Estimates for ideal, clean interfaces

the tetragonal V3B2(100)/cubic Ir(100) interface was studied in estimated r2SCAN+rVV10, where its W_sep equals 6.17 J/m^2.
Within estimated r2SCAN+rVV10, the trigonal SrGeTeO6(11-22)/cubic GeTe(111) interface is found to have a W_sep of 1.17 J/m^2.
Within estimated r2SCAN+rVV10, the tetragonal CuAl2(110)/hexagonal C(0001) interface is found to have a W_sep of 0.4 J/m^2.
the rhombohedral Ni3S2(10-11)/InSe(0001) [P63/mmc] interface was studied in estimated r2SCAN+rVV10 (remark: this method failed a lab check: work of separation), where its W_sep equals 0.44 J/m^2.
Within estimated r2SCAN+rVV10, the hexagonal Be(10-10)/hexagonal Ti(0001) interface is found to have a W_sep of 4.23 J/m^2.
the tetragonal Sn(101)/orthorhombic TaVO5(100) interface was studied in estimated r2SCAN+rVV10 (remark: this method failed a lab check: work of separation), where its W_sep equals 0.39 J/m^2.
the anti-ThCr2Si2-type Gd2BiO2(101)/hexagonal MnAs(10-10) interface was studied in estimated r2SCAN+rVV10, where its W_sep equals 1.22 J/m^2.
P4/nmm ZrSiSe(001) on P4/nmm BiOCl(001) was studied in estimated r2SCAN+rVV10 (remark: this method failed a lab check: work of separation), where its W_sep equals 0.24 J/m^2.
the cubic La(110)/B35 CoSn(20-21) interface was studied in estimated r2SCAN+rVV10, where its W_sep equals 2.67 J/m^2.
the ζ-Fe2N-type W2C(010)/monoclinic ScTaO4(010) interface was studied in estimated r2SCAN+rVV10 (remark: this method failed a lab check: work of separation), where its W_sep equals 2.77 J/m^2.
P213 RhSi(100) on Fm-3m LaTe(100) was studied in estimated r2SCAN+rVV10, where its W_sep equals 2.03 J/m^2.
the orthorhombic AlGaN2(010) [wurtzite (10-10)]/chalcopyrite CuAlTe2(103) interface was studied in estimated r2SCAN+rVV10, where its W_sep equals 0.98 J/m^2.
the tetragonal NiF2(100)/β-CdUO4(010) interface was studied in estimated r2SCAN+rVV10, where its W_sep equals 0.83 J/m^2.
the hexagonal K3P(0001)/rhombohedral IrF3(0001) interface was studied in estimated r2SCAN+rVV10, where its W_sep equals 2.06 J/m^2.
Within estimated r2SCAN+rVV10, the interface between Au(111) and orthorhombic perovskite-type LaGaO3(100) (remark: this method failed a lab check: a work of adhesion's change between two substrates) is found to have a W_sep of 0.83 J/m^2.
the cubic TiC(100)/cubic BAs(100) interface was studied in estimated r2SCAN+rVV10 (remark: this method failed a lab check: work of separation), where its W_sep equals 1.91 J/m^2.
Within estimated r2SCAN+rVV10, the orthorhombic Y4C5(010)/hexagonal V2AlC(0001) interface is found to have a W_sep of 4.58 J/m^2.
P6/mmm TaB2(10-11) on Fm-3m Rb2Te(110) was studied in estimated r2SCAN+rVV10 (remark: this method failed a lab check: work of separation), where its W_sep equals 0.66 J/m^2.
Within estimated r2SCAN+rVV10, the cubic NiAl(110)/tetragonal AgGaSe2(101) interface (remark: this method failed a lab check: work of separation) is found to have a W_sep of 1.44 J/m^2.
the rhombohedral PtTe(0001)/body-centered cubic Na(110) interface was studied in estimated r2SCAN+rVV10, where its W_sep equals 1.12 J/m^2.
the tetragonal Cu2CdSnS4(001)/tetragonal CaHI(001) interface was studied in estimated r2SCAN+rVV10, where its W_sep equals 0.31 J/m^2.
Within estimated r2SCAN+rVV10, the cubic LuPd(110)/trigonal NiTe2(0001) interface is found to have a W_sep of 1.99 J/m^2.
Within estimated r2SCAN+rVV10, the cubic YPt3(100)/cation-ordered rock-salt Li3NbO4(110) interface (remark: this method failed a lab check: work of separation) is found to have a W_sep of 1.12 J/m^2.
the cubic TmMg(100)/trigonal HfSe2(0001) interface was studied in estimated r2SCAN+rVV10 (remark: this method failed a lab check: work of separation), where its W_sep equals 1.84 J/m^2.